Estimates, from a fitted model

Columns: ML-estimated polycrystalline shear modulus [GPa]; ML-estimated elastic modulus [GPa]; ML-estimated Debye temperature Θ_D [K]
Mg2Si0.79Sn0.18Ge0.02Sb0.01: 44.2 100 509
GaO3Sr4: 33.2 83 317
aluminum monoselenide (No. 225): 29.3 74 275
Fe0.99Ni0.01: 79 203 463
BaC2Mg2O7: 36.3 92 434
cobaltic oxide: 113 295 619
Ba6FeO21SiW4: 42.2 108 324
NbRu5Ti4: 113 288 439
Ge0.93Sc0.07O1.984H0.019: 45.3 116 466
IrP: 95 245 344
MoO8Te2Tl2: 15.6 40.7 198
Zr2.77Ni2Sn0.23: 49.2 138 298
Au2Ba3F17Rb5: 13.6 35.9 201
F6GeNi: 37.5 82 418
Ho0.06Sm0.94: 19.8 49.7 166
GdCo3Fe2: 58 152 342
Co0.9Al2.1O4: 105 273 779
Ni5O3: 65 172 442
AlLiNi2: 61 150 464
Fe0.35Cr0.65As2: 86 203 417
Pd0.9As0.1: 42.1 121 246
Cr2.41Co0.59Cu: 78 204 454
Ti4PdRh3: 49.3 136 310
Nb0.97Cr0.03C0.93: 197 460 760